Read every value below as a machine-learned estimate of what the stated method would give, not as a calculation or measurement. Some random noise has been added.

For the Li interstitial added to a dopant-vacancy complex of composition Si3V in Ge, the sequential binding energy (energy with which the preformed neutral cluster holds one further neutral interstitial) at the ML-HSE06 level of theory is 1.2 eV.
Evaluating the interstitial detachment energy (cost of moving the added interstitial far from the cluster, all species neutral) for the defect in diamond-cubic germanium (#227) made by adding the Pd_i defect to a dopant-vacancy complex of composition N2V with ML-HSE06 gives about 2.2 eV.
In ML-HSE06, the binding energy (positive if they attract) (between neutral defects) associated with Zr on Ge's site next to interstitial Al in zinc-blende SiGe (F-43m, an ordered alloy) is 3.2 eV.
The short answer is that the ML-HSE06 binding energy (positive if they attract) (between neutral defects) for the Zr_Si-V_Si associate in Si is 3.12 eV.
